## junction between KTaO3 and Ba0.5Ca0.5Sn0.75Ti0.25O3, (001) orientation, at the in-plane lattice constant of SrTiO3
an ML model of a dielectric-dependent hybrid + SOC results
remark: this method failed a lab check
ΔE_c (Ba0.5Ca0.5Sn0.75Ti0.25O3 relative to KTaO3): 1.23 eV

## junction between LaAlO3 and LaInO3, (001) orientation, at the in-plane lattice constant of SrHfO3
an ML model of a dielectric-dependent hybrid + SOC results
remark: this method failed a lab check
ΔE_c (LaInO3 relative to LaAlO3): -0.16 eV

## junction between BiAlxSc1−xO3 (x = 0.75) and CaTiO3, (001) orientation, at the in-plane lattice constant of NdGaO3
an ML model of a dielectric-dependent hybrid + SOC results
remark: this method failed a lab check
ΔE_c (CaTiO3 relative to BiAl0.75Sc0.25O3): 0.01 eV

## junction between YAlxIn1−xO3 (x = 0.25) and CaSnxGe1−xO3 (x = 0.75), (001) orientation, at the in-plane lattice constant of LSAT
an ML model of a dielectric-dependent hybrid + SOC results
remark: this method failed a lab check
ΔE_c (CaSn0.75Ge0.25O3 relative to YAl0.25In0.75O3): -1.23 eV

## junction between BaTiO3 and NaTaO3, (001) orientation, at the in-plane lattice constant of PbSnO3
an ML model of a dielectric-dependent hybrid + SOC results
remark: this method failed a lab check
ΔE_c (NaTaO3 relative to BaTiO3): 0.51 eV

## junction between KxAg1−xNbO3 (x = 0.5) and LaxBi1−xScO3 (x = 0.5), (001) orientation, at the in-plane lattice constant of LaScO3
an ML model of a dielectric-dependent hybrid + SOC results
remark: this method failed a lab check
ΔE_c (La0.5Bi0.5ScO3 relative to K0.5Ag0.5NbO3): 1.52 eV

## junction between SrSnO3 and AgTaO3, (001) orientation, at the in-plane lattice constant of NaSbO3
an ML model of a dielectric-dependent hybrid + SOC results
remark: this method failed a lab check
ΔE_c (AgTaO3 relative to SrSnO3): -0.33 eV

## junction between NaTaxSb1−xO3 (x = 0.25) and BaSnO3, (001) orientation, at the in-plane lattice constant of SrTiO3
an ML model of a dielectric-dependent hybrid + SOC results
remark: this method failed a lab check
ΔE_c (BaSnO3 relative to NaTa0.25Sb0.75O3): -0.42 eV

## β-Al0.75In0.25GaO3/β-Al0.25In0.5Ga1.25O3 on β-Ga2O3(−201)
an ML model of a dielectric-dependent hybrid + SOC results
remark: this method failed a lab check
ΔE_c (β-Al0.25In0.5Ga1.25O3 relative to β-Al0.75In0.25GaO3): -0.56 eV

## SrHfO3/KTa0.25Nb0.75O3 on PrScO3(001)
an ML model of a dielectric-dependent hybrid + SOC results
remark: this method failed a lab check
ΔE_c (KTa0.25Nb0.75O3 relative to SrHfO3): -2.93 eV

## PbHf0.75Sn0.25O3/KTa0.75Nb0.25O3 on BiScO3(001)
an ML model of a dielectric-dependent hybrid + SOC results
remark: this method failed a lab check
ΔE_c (KTa0.75Nb0.25O3 relative to PbHf0.75Sn0.25O3): -0.71 eV

## junction between β-Al0.75In0.5Ga0.75O3 and β-(AlxGa1−x)2O3 (x = 0.625), (−201) orientation, at the in-plane lattice constant of β-Al0.75In0.25GaO3
an ML model of a dielectric-dependent hybrid + SOC results
remark: this method failed a lab check
ΔE_c (β-Al1.25Ga0.75O3 relative to β-Al0.75In0.5Ga0.75O3): 0.80 eV